A fitted model's guesses:

ML-r2SCAN with HSE06 band edges run on MgZn2S3 in Imm2, N on S's site (remark: further charges may be stable) finished: transition level above valence band (0/-1) = 0.75 eV
ML-r2SCAN with HSE06 band edges run on kesterite Cu₂MgSe₄Sn, N_Se center (remark: further charges may be stable) finished: transition level above valence band (0/-1) = 0.11 eV
ML-DFT-HSE06 run on YSe2 in P21/c, Y vacancy (remark: further charges may be stable) finished: transition level above valence band (0/-1) = 0.00 eV
ML-DD-RSH-CAM run on As₂Zn in #96, Ge_As center (remark: further charges may be stable) finished: transition level above valence band (0/-1) = 0.53 eV